Surrogate-model predictions

| crystal | space group | case | method | remark | result |
|---|---|---|---|---|---|
| alpha-Al2O3 | #167 | phosphorus–yttrium defect pair (P_Al–Y_Al) | ML-HSE06 | shallow levels aren't counted | (2+/0) transition level above the valence band 4.78 eV |
| BAs | #216 | V_B-mediated Cd_B diffusion, zinc-blende, +2 charge state | estimated r2SCAN | - | migration barrier 3.37 eV |
| diamond (C) | - | beryllium–palladium defect pair (Be_C–Pd_C) | surrogate HSE06 | shallow levels aren't counted | (2+/1+) double donor level above the valence band 0.06 eV |
| ZrO2 | #14 | V_Zr-mediated Fe_Zr diffusion, monoclinic, neutral | ML-r2SCAN | - | migration barrier 2.93 eV |
| rutile SnO2 | P42/mnm | Cd on Sn's site next to La on Sn's site | estimated HSE06 | shallow levels aren't counted | (1-/2-) double acceptor level above the valence band 1.48 eV |
| InGaZnO4 | #10 | aluminum–arsenic defect pair (Al_Zn–As_In), long-range-ordered alloy | ML-HSE06 | shallow levels aren't counted | (3+/1+) transition level below the conduction band 0.77 eV |
| 4H-SiC | - | phosphorus–copper defect pair (P_Si–Cu_i) | ML-estimated HSE06 | - | complex binding energy (energy released on pairing) for (P_Si–Cu_i)^•• formed from P_Si^• + Cu_i^• -0.42 eV |
| HfSiO4 | I41/amd | Na on Si's site next to interstitial Cu | surrogate HSE06 | - | complex binding energy (energy released on pairing) for (Na_Si–Cu_i)′′′′ formed from Na_Si′′′ + Cu_i′ -0.27 eV |
| BN | #216 | fluorine–sodium defect pair (F_N–Na_i) | surrogate HSE06 | shallow levels aren't counted | (2+/1+) double donor level above the valence band 2.63 eV |
| diamond cubic Si | Fd-3m | interstitial C next to interstitial Mn | ML-predicted HSE06 | shallow levels aren't counted | (1+/0) donor level above the valence band 0.84 eV |
| baddeleyite-type HfO2 | - | scandium–silicon defect pair (Sc_Hf–Si_Hf) | ML-predicted HSE06 | - | complex binding energy (energy released on pairing) for (Sc_Hf–Si_Hf)′ formed from Sc_Hf′ + Si_Hf^× 0.25 eV |
| Si2N2O | #36 | C_i migration, orthorhombic, neutral | estimated r2SCAN | - | migration barrier 1.95 eV |
| ZnSe | - | V_Se-mediated C_Se diffusion, neutral | surrogate r2SCAN | - | migration barrier 1.96 eV |
| ceria (CeO2) | #225 | potassium–phosphorus defect pair (K_Ce–P_O) | surrogate HSE06 | shallow levels aren't counted | (3-/4-) transition level above the valence band 2.79 eV |
| α-quartz SiO2 | P3221 | Be on Si's site next to Sn on Si's site | surrogate HSE06 | shallow levels aren't counted | (0/1-) acceptor level above the valence band 2.45 eV |
| BeO | #186 | P_i migration, wurtzite, -1 charge state | ML-predicted HSE06 | - | migration barrier 1.57 eV |